Estimates, from a fitted model

Columns: ML-estimated forbidden gap [eV]; ML-estimated energy of formation [eV/atom]; ML-estimated polycrystalline bulk modulus [GPa]; ML-estimated coefficient of thermal conductivity [W/(m K)]; ML-estimated atomic volume [Å³]
Ag2Sn3(AsS5)2, 1.8 -0.35 31 0.77 22.5
Cr0.64Fe0.36O3Rh, 1.4 -1.6 210 6.9 10.14
RhAs0.9P0.1S, 1.3 -0.70 160 11.1 16.11
Na0.41K0.59Ag2PS4, 2.9 -0.58 43 0.417 22.2
K3CuTeS9, 2.0 -0.61 20 0.80 25.7
Be6Si3Ge2O16, 7.1 -2.9 150 9.0 9.87
GaSBr, 3.6 -1.0 19 2.19 26.6
Ca4Sb2S, 1.4 -1.5 45 1.51 28.5
Fe5P8Se6S12, 1.5 -0.35 29 3.81 20.8
Li2Sn6S13 [C2/m, #12], 1.9 -0.66 39 1.43 22.3
KTlSe2, 1.7 -0.75 21 0.73 29.0
Ag2Te3Se3O16, 3.1 -0.9 47 1.63 14.15
Ca4NbAl0.9Fe0.1O8, 3.4 -3.3 140 2.17 12.38
K2MoSe4, 1.8 -0.9 15 1.09 31.5
Zn2CdS3, 3.1 -0.9 71 5.1 21.4
CaGa2N4, 3.1 -0.60 120 7.9 12.74
RbTi2SbO6 [P4mm], 3.1 -2.7 74 1.60 13.89
Al3BP4, 2.3 -0.61 100 24.7 18.13
Gd4Ti(SO)4 [C2/m, #12], 1.0 -3.0 100 1.58 17.86
LiCuHfS3, 1.7 -1.4 56 1.22 17.95
In0.96Ga0.04N, 1.0 -0.11 130 45.9 15.20
Si0.6Ge0.4O2, 7.1 -2.7 44 7.2 12.73
AgAl5Te6, 2.0 -0.48 32 1.83 30.0
Pr2Sn2S7, 1.5 -1.4 69 0.99 22.4
GaTe0.08S0.92, 2.4 -1.0 36 5.6 22.3
Mg2Ge0.1Si0.9, 0.8 -0.24 55 4.71 21.4
RbNd(MnO3)2, 1.4 -2.4 160 2.94 11.62
GaN0.9Sb0.1, 1.9 -0.55 170 23.6 12.78
KEu2Te2H3O10, 3.1 -2.0 69 2.77 12.62
Sn3P2S8 [P-3m1], 2.3 -0.42 20 1.11 24.4
Cd2Ta2Te7, 0.24 -0.39 33 0.70 29.3
Rb7CaMn2F17, 3.2 -3.1 33 0.97 17.56